Estimated by a model fitted to DFT

| Formula | Method | Ideal work of separation [J/m^2] |
|---|---|---|
| film of hexagonal PtSb(101̄0) on β-Mn-type Mo₃Al₂C(110) | ML-predicted r²SCAN+rVV10 | 2.5 |
| film of orthorhombic Sr₂PdO₃(101) on rhombohedral barium hexafluorogermanate (011̄2) | ML-predicted r²SCAN+rVV10 | 0.7 |